Values estimated by a neural network (not simulated directly)

When La30Ti6V4Pb5Se15 (space group P4/mmm, no. 123) is calculated with ML-r2SCAN+rVV10, the E_coh is 5.16 eV/atom.

When CsKSnS3 (space group C2/m) is calculated with ML-r2SCAN+rVV10, the E_coh is 3.52 eV/atom.

We ran ML-r2SCAN on Ge11MnO4 (space group P63/mmc, no. 194) and found that its E_coh is 4.00 eV/atom.

We ran ML-r2SCAN on Mg2Ti2Ir7Pt2Rh2 (space group P3m1, no. 156) and found that its E_coh is 6.26 eV/atom.

We ran ML-r2SCAN on Sc4Co2RuCa (space group Immm, no. 71) and found that its E_coh is 4.49 eV/atom.

When Cs4In3AlSi2P8 (space group P21212, no. 18) is calculated with ML-r2SCAN+rVV10, the E_coh is 3.47 eV/atom.

We ran ML-r2SCAN on CaPtGa2O5 (space group Cmcm, no. 63) and found that its E_coh is 5.06 eV/atom.

When Ni3Ga2Si3 (space group R-3m) is calculated with ML-r2SCAN, the E_coh is 4.53 eV/atom.

When Rb2PdTe3O12 (space group R-3m) is calculated with ML-r2SCAN, the E_coh is 3.75 eV/atom.

When Sr3Ge4 (space group I4/mmm, no. 139) is calculated with ML-r2SCAN, the E_coh is 3.54 eV/atom.

When HfMg2NbV8N9 (space group P-4m2, no. 115) is calculated with ML-r2SCAN, the E_coh is 5.88 eV/atom.

We ran ML-r2SCAN on In2Cu3 (space group P4/m, no. 83) and found that its E_coh is 3.29 eV/atom.

We ran ML-r2SCAN on Th3P4-type La3S4 and found that its E_coh is 5.71 eV/atom.

When Sr3Pd4Zn2 (space group C2/m, no. 12) is calculated with ML-r2SCAN, the E_coh is 3.32 eV/atom.

When HgIn2Te4 (space group I-4, no. 82) is calculated with ML-r2SCAN, the E_coh is 2.47 eV/atom.

We ran ML-r2SCAN on Mg4Co3 (space group R-3, no. 148) and found that its E_coh is 2.89 eV/atom.